Estimated by a model fitted to DFT

silicon-I, sulfur–nickel defect pair (S_Si–Niᵢ); ML-estimated HSE06 hybrid DFT; pairing energy (S_Si²⁺ + Niᵢ⁰ -> (S_Si-Niᵢ)²⁺, positive means attraction): 0.05 eV
wurtzite zinc oxide, chromium–lithium defect pair (Crᵢ–Liᵢ); ML-predicted HSE06 hybrid DFT (remark: shallow levels aren't counted); (2+/3+) CTL above the VBM: 1.01 eV
zinc-blende gallium arsenide [F4̄3m], copper–iron defect pair (CuGa–FeGa); ML-estimated HSE06 hybrid DFT (remark: shallow levels aren't counted); (3-/2-) CTL above the VBM: 1.09 eV
4H-SiC [P63mc], Zr on C's site next to a vacancy of C; ML-estimated HSE06 hybrid DFT; pairing energy (Fermi energy at mid-gap, positive means attraction): 2.19 eV